Predictions of a model fitted to DFT (not calculations).

Calculations on La3Sr2Sn4 [C2/m] with ML-r2SCAN yield a (ρλ)_max (worst transport axis) of 126 ×10⁻¹⁶ Ω m².
Calculations on triclinic FeTi3W2(NbO4)6 [P-1] with ML-r2SCAN+U yield an estimated band gap volume deformation potential of 2.33 eV.
Calculations on tetragonal BaAu2Pd2 [P4/nmm] with ML-r2SCAN yield a width of the hyperbolic frequency range of 0.000 eV.
With ML-r2SCAN, we obtain for orthorhombic Sr2CaB5O7F7 [Amm2] a ZPE of 95 meV per atom.
Calculations on SrPdGa2Sn [I4mm] with ML-r2SCAN yield a width of the hyperbolic frequency range of 0.000 eV.
Calculations on monoclinic AgSrF5 [C2/c] with ML-r2SCAN+U yield a mass-specific isochoric heat capacity at 298 K of 0.532 J g⁻¹ K⁻¹.
Calculations on trigonal BaCu2MgS4 [P3_121] (for T = 300 K) with ML-r2SCAN yield a lattice thermal conductivity at a grain size of 100 nm of 1.14 W/mK.
With ML-r2SCAN, we obtain for tetragonal CaMg2CdSe4O16 [P-42m] a mean phonon frequency of 399 cm⁻¹.
With ML-r2SCAN+rVV10, we obtain for monoclinic InGaSe3 [Cc] an E_CB2 − E_CB1 of 0.83 eV.
Calculations on Bi on Ge's site in Ag2BeGeS4 [I-4] (in the growth that favours it most) with ML-r2SCAN with HSE06 band edges (remark: further charges may be stable) yield a defect formation energy at the valence band maximum (q = -1) of 2.99 eV.
Calculations on the monoclinic ordered Ca3As1.5P0.5 (10-1) surface [P2_1/c] with ML-r2SCAN+rVV10 yield an estimated surface band gap of 1.27 eV.
Calculations on orthorhombic LiSrSbS3 [Pbam] with ML-r2SCAN+rVV10 yield a bandgap calculated with spin–orbit coupling (SOC) of 2.06 eV.